formula, space group, functional, bulk modulus [GPa]
Sc15Ga2Si4Sb4, Amm2, ML-r2SCAN meta-GGA, 84
ScPd2Al4, "Cmmm, no. 65", ML-r2SCAN meta-GGA, 116
MnRu2Ir5, "I4/mmm, no. 139", ML-r2SCAN meta-GGA, 317
RbLiPbO2, C2/m, ML-r2SCAN+rVV10, 30.1
Zr6CoAsSe, "Pm, no. 6", ML-r2SCAN meta-GGA, 124
ThTa15N16, "Fmm2, no. 42", ML-r2SCAN meta-GGA, 336
Ho6ErS8, "P1, no. 1", ML-r2SCAN meta-GGA, 90
Sc2AgGa, "Fm-3m, no. 225", ML-r2SCAN meta-GGA, 89
HoIrO3, "Pnma, no. 62", ML-r2SCAN+U, 220
CaHfSb2, "R3m, no. 160", ML-r2SCAN+rVV10, 59
Li3Mn6Al4In8, "P4mm, no. 99", ML-GGA-PBEsol, 77
Y2CrZrO5N, P-6m2, ML-r2SCAN meta-GGA, 184
Y2RuRh3C4, "P-4m2, no. 115", ML-r2SCAN meta-GGA, 210
CaAl2C2O8, "P2_1, no. 4", ML-r2SCAN meta-GGA, 67
Ca5LaMg4, P4/mmm, ML-GGA-PBEsol, 25.0
KRhGa, "C2/m, no. 12", ML-r2SCAN meta-GGA, 25.1
CuSb2AsBi2, "Cmc2_1, no. 36", ML-r2SCAN meta-GGA, 44.2
Os2TiO6, "Pmn2_1, no. 31", ML-r2SCAN+U, 252
Sr29La2O32, Cmmm, ML-r2SCAN meta-GGA, 90
Ta16FeGe2B15, "F-43m, no. 216", ML-r2SCAN meta-GGA, 270
BeAlTiO3N, Pca21, ML-r2SCAN meta-GGA, 210
La3Al2CrO9, P-3m1, ML-r2SCAN+U, 208
Mg7Sb3O2, "P4/m, no. 83", ML-r2SCAN meta-GGA, 64
ZnLu2S4, "I-4, no. 82", ML-r2SCAN+rVV10, 75